ML-HSE06 with spin–orbit coupling gives the Al<sub>0.375</sub>Ga<sub>0.625</sub>As<sub>0.875</sub>P<sub>0.125</sub>/Zn<sub>0.9375</sub>Cd<sub>0.0625</sub>S<sub>0.8125</sub>Te<sub>0.1875</sub> interface, strained to InP (001) (remark: this method failed a lab check) a valence band step from Zn<sub>0.9375</sub>Cd<sub>0.0625</sub>S<sub>0.8125</sub>Te<sub>0.1875</sub> to Al<sub>0.375</sub>Ga<sub>0.625</sub>As<sub>0.875</sub>P<sub>0.125</sub> of 0.56 eV.